Machine-learning estimates, not calculations

tetragonal Ir3Si (110) on top of anti-bixbyite magnesium phosphide (100) by ML-predicted r²SCAN+rVV10 (remark: this method failed a lab check: work of separation) → work of separation per unit area 2.8 J/m2
orthorhombic dimolybdenum carbide (010) on top of fluorite-type praseodymium dihydride (111) by ML-predicted r²SCAN+rVV10 → work of separation per unit area 2.9 J/m2
Fm-3m PbF2(111) on P21/m ZrS3(001) by ML-predicted r²SCAN+rVV10 → work of separation per unit area 0.3 J/m2
cubic AuZn (111) on top of trigonal CaMg2As2 (10-11) by ML-predicted r²SCAN+rVV10 (remark: this method failed a lab check: work of separation) → work of separation per unit area 1.4 J/m2
C2/m Pt3Si(110) on Im-3m Nb(111) by ML-predicted r²SCAN+rVV10 → work of separation per unit area 4.8 J/m2
bcc molybdenum (100) on top of wolframite indium niobate (11-1) by ML-predicted r²SCAN+rVV10 (remark: this method failed a lab check: work of separation) → work of separation per unit area 2.6 J/m2
D022 NbGa3 (001) on top of tetragonal yttrium disilicide (001) by ML-predicted r²SCAN+rVV10 → work of separation per unit area 3.6 J/m2
orthorhombic Pd3S (111) on top of orthorhombic germanium selenide (100) by ML-predicted r²SCAN+rVV10 (remark: this method failed a lab check: work of separation) → work of separation per unit area 1.6 J/m2
MAX-phase Ti2AlN (0001) on top of hcp erbium (0001) by ML-predicted r²SCAN+rVV10 → work of separation per unit area 3.3 J/m2
cubic Mo3Ge (110) on top of cubic Nb3Al2C (100) by ML-predicted r²SCAN+rVV10 → work of separation per unit area 4.9 J/m2
tetragonal hafnium oxide (101) on top of hexagonal CaAgP (10-10) by ML-predicted r²SCAN+rVV10 → work of separation per unit area 1.1 J/m2
P63/mmc Ti2InN(0001) on P4/nmm CaHI(001) by ML-predicted r²SCAN+rVV10 (remark: this method failed a lab check: work of separation) → work of separation per unit area 0.5 J/m2